Estimated by a model fitted to DFT

Crystal; Functional; Remark; Work of separation W_sep [J m-2]
film of L12 HfIr3(100) on β′-TaRu(111); surrogate r2SCAN+rVV10; -; 5.89
film of C49 ZrSi2(001) on hexagonal MoC(10-10); surrogate r2SCAN+rVV10; -; 3.67
film of tetragonal Ta2Se(001) on orthorhombic ZrGe2(010); surrogate r2SCAN+rVV10; -; 1.08
film of cubic NiMnSb(111) on C15 MgCu2(111); surrogate r2SCAN+rVV10; -; 2.83
film of cubic Sr3SnO(100) on CrB-type TaB(010); surrogate r2SCAN+rVV10; -; 2.19
film of ZrSi2-type HfGe2(010) on orthorhombic SrZrO3(010); surrogate r2SCAN+rVV10; this method failed a lab check: work of separation; 1.41
film of monoclinic Nb6C5(021) on CrB-type TaB(010); surrogate r2SCAN+rVV10; -; 4.16
film of hexagonal Ti2InN(0001) on orthorhombic K2PtS2(011); surrogate r2SCAN+rVV10; this method failed a lab check: work of separation; 2.09
film of hexagonal AlN(11-20) on orthorhombic RuAs2(010); surrogate r2SCAN+rVV10; -; 1.57
Pm-3m Ba3SnO(110) on Fm-3m Al(110); surrogate r2SCAN+rVV10; -; 1.12
film of cubic RhSi(110) on half-Heusler NdPdBi(100); surrogate r2SCAN+rVV10; this method failed a lab check: work of separation; 2.02
film of orthorhombic PtSi(101) on cubic LuPd(110); surrogate r2SCAN+rVV10; -; 2.99
film of rosiaite-type PbSb2O6(11-20) on orthorhombic PtO2(100); surrogate r2SCAN+rVV10; -; 1.47
HfN(110)–Zn(0001) interface; surrogate r2SCAN+rVV10; this method has passed no lab check, and failed one on pairs that react; 2.35
film of cubic LaPb3(111) on antifluorite Mg2Si(111); surrogate r2SCAN+rVV10; this method failed a lab check: work of separation; 0.84
Fm-3m PtIn2(111) on Imm2 Cu2SnTe3(101); surrogate r2SCAN+rVV10; -; 1.29